Surrogate-model predictions for materials that may not exist (not calculations)

[ML-HSE06 with spin–orbit coupling] junction between Si0.0625Ge0.9375 and AlAs0.4375P0.5625 grown on Si0.6875Ge0.3125(110) (remark: this method failed a lab check): conduction band offset of the second layer with respect to the first layer = -0.22 eV
[ML-HSE06 with spin–orbit coupling] junction between Al0.4375Ga0.5625Sb and In0.9375Al0.0625As0.875Sb0.125 grown on InP(001) (remark: this method failed a lab check): conduction band offset of the second layer with respect to the first layer = -0.99 eV
[ML-HSE06 with spin–orbit coupling] junction between GaAs0.8125P0.1875 and ZnSe grown on GaAs(001) (remark: this method failed a lab check): conduction band offset of the second layer with respect to the first layer = 0.01 eV
[ML-HSE06 with spin–orbit coupling] junction between CdSe and In0.125Al0.125Ga0.75Sb grown on InAs(001) (remark: this method failed a lab check): conduction band offset of the second layer with respect to the first layer = 0.75 eV
[ML-HSE06 with spin–orbit coupling] junction between In0.9375Al0.0625P and Al0.9375Ga0.0625As0.3125Sb0.6875 grown on InP(001) (remark: this method failed a lab check): conduction band offset of the second layer with respect to the first layer = 0.54 eV
[ML-HSE06 with spin–orbit coupling] junction between Cd0.4375Mg0.5625S0.25Se0.75 and Cd0.6875Mg0.3125Se0.8125Te0.1875 grown on In0.75Al0.25As(001) (remark: this method failed a lab check): conduction band offset of the second layer with respect to the first layer = -0.25 eV
[ML-HSE06 with spin–orbit coupling] Si0.28125Ge0.65625Sn0.0625/Si0.625Ge0.375 on Si(110) (remark: this method failed a lab check): conduction band offset of the second layer with respect to the first layer = 0.13 eV
[ML-HSE06 with spin–orbit coupling] junction between Zn0.375Cd0.625Se and Al0.3125Ga0.6875As0.1875Sb0.8125 grown on InP(001) (remark: this method failed a lab check): conduction band offset of the second layer with respect to the first layer = 0.85 eV
[ML-HSE06 with spin–orbit coupling] junction between In0.25Ga0.75As0.9375P0.0625 and In0.3125Al0.5625Ga0.125P grown on AlAs0.8125Sb0.1875(001) (remark: this method failed a lab check): conduction band offset of the second layer with respect to the first layer = 0.33 eV
[ML-HSE06 with spin–orbit coupling] junction between Si0.0625Ge0.9375 and Si0.4375Ge0.5625 grown on Ge(110) (remark: this method failed a lab check): conduction band offset of the second layer with respect to the first layer = -0.10 eV
[ML-HSE06 with spin–orbit coupling] junction between Al0.75Ga0.25P and Zn0.9375Mg0.0625S0.3125Se0.6875 grown on GaAs(001) (remark: this method failed a lab check): conduction band offset of the second layer with respect to the first layer = 0.22 eV
[ML-HSE06 with spin–orbit coupling] junction between In0.125Al0.25Ga0.625As0.25P0.25Sb0.5 and InAs grown on InP(001) (remark: this method failed a lab check): conduction band offset of the second layer with respect to the first layer = -0.94 eV
[ML-HSE06 with spin–orbit coupling] AlAs/Al0.3125Ga0.6875P on GaAs(001) (remark: this method failed a lab check): conduction band offset of the second layer with respect to the first layer = -0.14 eV
[ML-HSE06 with spin–orbit coupling] junction between In0.375Ga0.625As0.1875P0.8125 and In0.5625Al0.375Ga0.0625P grown on GaAs(001) (remark: this method failed a lab check): conduction band offset of the second layer with respect to the first layer = 0.14 eV
[ML-HSE06 with spin–orbit coupling] junction between Zn0.5Mg0.5S0.375Se0.625 and Al0.5Ga0.5As grown on ZnSe(110) (remark: this method failed a lab check): conduction band offset of the second layer with respect to the first layer = 0.22 eV
[ML-HSE06 with spin–orbit coupling] junction between In0.25Al0.4375Ga0.3125As0.5P0.5 and GaAs0.8125Sb0.1875 grown on InAs0.4375P0.5625(001) (remark: this method failed a lab check): conduction band offset of the second layer with respect to the first layer = -0.45 eV
[ML-HSE06 with spin–orbit coupling] junction between Al0.75Ga0.25As0.5625Sb0.4375 and Al0.5Ga0.5Sb grown on GaSb(110) (remark: this method failed a lab check): conduction band offset of the second layer with respect to the first layer = 0.36 eV
[ML-HSE06 with spin–orbit coupling] In0.125Al0.875As/In0.75Al0.25P on InP(001) (remark: this method failed a lab check): conduction band offset of the second layer with respect to the first layer = -0.09 eV
[ML-HSE06 with spin–orbit coupling] junction between Si0.5Ge0.4375Sn0.0625 and Si0.75Ge0.25 grown on InP(001) (remark: this method failed a lab check): conduction band offset of the second layer with respect to the first layer = -0.21 eV
[ML-HSE06 with spin–orbit coupling] In0.5625Ga0.4375As/Si0.125Ge0.875 on In0.375Al0.625As(001) (remark: this method failed a lab check): conduction band offset of the second layer with respect to the first layer = 0.25 eV
[ML-HSE06 with spin–orbit coupling] junction between Al0.8125Ga0.1875As0.9375Sb0.0625 and Al0.5625Ga0.4375As grown on GaAs(001) (remark: this method failed a lab check): conduction band offset of the second layer with respect to the first layer = 0.17 eV
[ML-HSE06 with spin–orbit coupling] junction between GaAs and In0.1875Al0.8125As0.5625P0.4375 grown on In0.3125Ga0.6875P(001) (remark: this method failed a lab check): conduction band offset of the second layer with respect to the first layer = -0.10 eV
[ML-HSE06 with spin–orbit coupling] junction between Mg0.25Zn0.75O and ZnO grown on Cd0.125Zn0.875O(0001) (remark: this method failed a lab check): conduction band offset of the second layer with respect to the first layer = -0.36 eV
[ML-HSE06 with spin–orbit coupling] junction between Cd0.9375Mg0.0625Se0.5625Te0.4375 and In0.25Al0.375Ga0.375Sb grown on GaSb(110) (remark: this method failed a lab check): conduction band offset of the second layer with respect to the first layer = 0.68 eV